Formula; Symmetry; Functional; CB spin splitting [meV]
InSr2S4; P-1, No. 2; ML-r²SCAN+SOC; 0.0
AlZnMgNaS4; P-42c, No. 112; ML-r²SCAN+SOC; 0.0
GaInLi2Se4O12; P-1, No. 2; ML-r²SCAN+SOC; 0.0
Ca6Ge3O13H2; P-1, No. 2; ML-r²SCAN+SOC; 0.0
Na2Ge19H18S18; P2_1/c, No. 14; ML-r²SCAN+SOC; 0.0
BiNaGeO4; P2_1/m, No. 11; ML-r²SCAN+SOC; 0.0
C15H18N2; P-1, No. 2; ML-r²SCAN+SOC; 0.0
Sn3ZnMg2Sr6S15; P2_1, No. 4; ML-r²SCAN+SOC; 0.0
C8H36N4O16P4; P-1; ML-r²SCAN+SOC; 0.0
Na4Rb2KCsCl4O2; P-1, No. 2; ML-r²SCAN+SOC; 0.0
HfZnCaO4; P-1, No. 2; ML-r²SCAN+SOC; 0.0
SrAcTcN4; P21/m; ML-r²SCAN+SOC; 0.0
Al6Sr9As4P8; Pnnm, No. 58; ML-r²SCAN+SOC; 0.0
InGa2I3; I4/mmm; ML-r²SCAN+SOC; 0.0
CdPbRb2F6; Fm-3m, No. 225; ML-r²SCAN+SOC; 0.0
Pb2RbP5O15; Pc, No. 7; ML-r²SCAN+SOC; 42.1
N18H14AuCl2AsS; P-1, No. 2; ML-r²SCAN+SOC; 0.0
CsGeSbSe3; P2_1/m, No. 11; ML-r²SCAN+SOC; 0.0
RbBeTl3Te7; R-3; ML-r²SCAN+SOC; 0.0
SnPbAg2Br6; R3, No. 146; ML-r²SCAN+SOC; 146.6
La2CaBaO2F6; R3m, No. 160; ML-r²SCAN+SOC; 0.1
CaCs2AsO6; P-1, No. 2; ML-r²SCAN+SOC; 0.0
Ta3Rb2Cl9; C2/m, No. 12; ML-r²SCAN+SOC; 0.0
TlSrSBr; R3m; ML-r²SCAN+SOC; 84.2